Machine-learning estimates, not calculations

α-Al2O3 (space group R-3c), O_i-Al_O pair
functional: ML-HSE
remark: shallow levels aren't counted
(5+/4+) thermodynamic transition level above the valence band edge: 1.43 eV

Ge, Mn_i-P_Ge pair
functional: ML-predicted HSE
remark: shallow levels aren't counted
(+/0) thermodynamic transition level above the valence band edge: 0.61 eV

monoclinic ordered Hf0.5Zr0.5O2 (space group Pc), Sc_Hf-La_Hf pair, ordered alloy structure
functional: surrogate HSE
remark: shallow levels aren't counted
(0/2-) thermodynamic transition level above the valence band edge: 1.28 eV

4H-SiC, N_i-F_Si pair
functional: ML-estimated HSE
remark: shallow levels aren't counted
(2+/+) thermodynamic transition level above the valence band edge: 0.58 eV

α-quartz SiO2, C_Si-Be_Si pair
functional: ML-HSE
remark: shallow levels aren't counted
(+/0) thermodynamic transition level above the valence band edge: 0.98 eV

cubic CeO2, Sn_Ce-Si_O pair
functional: ML-predicted HSE
remark: shallow levels aren't counted
(0/-) thermodynamic transition level above the valence band edge: 2.75 eV

A-type La2O3, Sr_La-Ga_La pair
functional: ML-estimated HSE
remark: shallow levels aren't counted
(-/3-) thermodynamic transition level above the valence band edge: 4.47 eV

monoclinic ZrO2, Lu_Zr-Ga_Zr pair
functional: estimated HSE
remark: shallow levels aren't counted
(0/2-) thermodynamic transition level above the valence band edge: 1.37 eV

AlN, Se_N-As_N pair
functional: surrogate HSE
remark: shallow levels aren't counted
(2+/+) thermodynamic transition level above the valence band edge: 1.07 eV

wurtzite GaN (space group P63mc), Y on Ga's site next to interstitial N
functional: ML-estimated HSE
remark: shallow levels aren't counted
(0/-) thermodynamic transition level above the valence band edge: 2.41 eV

rutile SnO2 (space group P4_2/mnm), Ni_Sn-Al_Sn pair
functional: estimated HSE
remark: shallow levels aren't counted
(2-/3-) thermodynamic transition level above the valence band edge: 2.36 eV

beta-Si3N4 (space group P6_3/m), Sn_Si-Hf_Si pair
functional: estimated HSE
remark: shallow levels aren't counted
(0/2-) thermodynamic transition level above the valence band edge: 3.99 eV

cuprite Cu2O, In_Cu-F_O pair
functional: ML-HSE
remark: shallow levels aren't counted
(+/0) thermodynamic transition level above the valence band edge: 0.32 eV

molybdenite (MoS2) (space group P6_3/mmc), Si_Mo-Ga_Mo pair
functional: ML-predicted HSE
remark: shallow levels aren't counted
(-/2-) thermodynamic transition level above the valence band edge: 0.53 eV

C (space group Fd-3m), O on C's site next to vanadium (V, which isn't a vacancy) on C's site
functional: estimated HSE
remark: shallow levels aren't counted
(2+/+) thermodynamic transition level above the valence band edge: 0.27 eV

h-BN (space group P6_3/mmc), N_B-Cd_B pair
functional: ML-predicted HSE
remark: shallow levels aren't counted
(-/2-) thermodynamic transition level above the valence band edge: 5.41 eV

Si, Li_i-Cl_i pair
functional: ML-predicted HSE
remark: shallow levels aren't counted
(2+/+) thermodynamic transition level above the valence band edge: 0.67 eV

monoclinic InGaZnO4 (space group P2/m), Ga_In-Ag_Zn pair, ordered alloy structure
functional: ML-estimated HSE
remark: shallow levels aren't counted
(0/-) thermodynamic transition level above the valence band edge: 1 eV

tetragonal HfSiO4 (space group I4_1/amd), V_O-Ga_O pair
functional: ML-estimated HSE
remark: shallow levels aren't counted
(3+/2+) thermodynamic transition level above the valence band edge: 2.56 eV

monoclinic HfO2, Mn_i-Mg_Hf pair
functional: ML-predicted HSE
remark: shallow levels aren't counted
(0/-) thermodynamic transition level above the valence band edge: 3.38 eV

β-Ga2O3 (space group C2/m), As on Ga's site next to Be on Ga's site
functional: ML-estimated HSE
remark: shallow levels aren't counted
(+/-) thermodynamic transition level above the valence band edge: 3.31 eV

orthorhombic Si2N2O (space group Cmc2_1), Cu_i-Cl_i pair
functional: ML-estimated HSE
remark: shallow levels aren't counted
(+/0) thermodynamic transition level above the valence band edge: 1.98 eV

GaAs, W_Ga-Se_As pair
functional: ML-HSE
remark: shallow levels aren't counted
(+/0) thermodynamic transition level above the valence band edge: 0.88 eV

cubic BAs (space group F-43m), Ti_B-S_As pair
functional: surrogate HSE
remark: shallow levels aren't counted
(+/0) thermodynamic transition level above the valence band edge: 1.44 eV